Estimates from a network trained on simulations for possibly hypothetical materials (not calculations)

Within an ML model of a learned potential, melt-quenched amorphous (Sc2O3)0.471(SiO2)0.529 is found to have a volumetric mass density of 3.28 g/cm^3.
Within an ML model of a learned potential, melt-quenched amorphous (SiO2)0.913(Al2O3)0.087 is found to have a volumetric mass density of 2.24 g/cm^3.
Within an ML model of a learned potential, melt-quenched amorphous (Al2O3)0.38(Ta2O5)0.273(TeO2)0.347 is found to have a volumetric mass density of 4.96 g/cm^3.
amorphous As54Al30Sc16 oxide was studied in an ML model of a learned potential, where its volumetric mass density equals 3.46 g/cm^3.
amorphous Si96Mg4 oxide was studied in an ML model of a learned potential, where its volumetric mass density equals 2.19 g/cm^3.
Within an ML model of a learned potential, melt-quenched amorphous Ge3Si22S75 (at.%) is found to have a volumetric mass density of 1.79 g/cm^3.
melt-quenched amorphous Ga18Ge8As28Te13S33 (at.%) was studied in an ML model of a learned potential, where its volumetric mass density equals 4.13 g/cm^3.
Within an ML model of a learned potential, melt-quenched amorphous Si0.96Ti0.04O1.66N0.226 is found to have a volumetric mass density of 2.33 g/cm^3.
Within an ML model of a learned potential, melt-quenched amorphous Ge13Si19Se68 (at.%) is found to have a volumetric mass density of 3.35 g/cm^3.
melt-quenched amorphous (Ta2O5)0.51(Al2O3)0.28(La2O3)0.21 was studied in an ML model of a learned potential, where its volumetric mass density equals 6.09 g/cm^3.
melt-quenched amorphous Si23As36Te16Se25 (at.%) was studied in an ML model of a learned potential, where its volumetric mass density equals 3.96 g/cm^3.
melt-quenched amorphous (Al2O3)0.548(Sc2O3)0.191(TiO2)0.157(SiO2)0.104 was studied in an ML model of a learned potential, where its volumetric mass density equals 3.17 g/cm^3.